Estimates, from a fitted model

For each compound: ML-estimated refractive index n; ML-estimated elastic modulus E [GPa]; ML-estimated energy gap [eV]
NaSi2BO6, 1.57, 130, 7.6
RbNbTeS6 (#227), 2.53, 29, 1.8
SrTi(SiO3)3, 1.73, 160, 4.4
MgH8SeO8 (#14), 1.51, 42, 5.8
lanthanum indium selenide LaInSe3, 3.15, 64, 1.2
KFC2N2 (R-3), 1.46, 14, 5.3
VNaSeO4, 1.85, 71, 2.1
gold vanadium oxide AuVO4, 2.30, 56, 1.8
Mg2H2Se2O9, 1.62, 80, 5.3
Na3Sb0.98Bi0.02, 3.11, 32, 1.0
calcium molybdenum fluoride CaMo2F12, 1.49, 32, 2.3
S2CuBiBr, 3.30, 49, 1.0
Ge4SnSe9, 2.85, 31, 2.0
Mn2.77Fe0.23P2O8, 1.70, 110, 4.1
Na2Li4CuCl4O2, 1.65, 47, 2.8
K4NaBeInF10, 1.37, 46, 7.6